Surrogate-model predictions

Calculations on hexagonal close-packed Lu(0001) on top of cubic antiperovskite Na$_{3}$OCl(110) with ML-predicted r2SCAN+rVV10 (remark: this method failed a lab check: work of separation) yield a W$_{sep}$ of 1.2 J/m². With ML-predicted r2SCAN+rVV10, we obtain for a Sb(0001) coating on K-terminated cubic perovskite-type KMgF$_{3}$(001) (remark: this method failed a lab check: a work of adhesion's change between two substrates) a W$_{sep}$ of 0.2 J/m². Calculations on a Ce(001) coating on B-terminated aluminium diboride-type NbB$_{2}$(0001) with ML-predicted r2SCAN+rVV10 (remark: this method has passed no lab check, and failed one on pairs that react) yield a W$_{sep}$ of 4.5 J/m². Calculations on cubic MgAg(110) on top of half-Heusler NbFeSb(110) with ML-predicted r2SCAN+rVV10 (remark: this method failed a lab check: work of separation) yield a W$_{sep}$ of 2.3 J/m².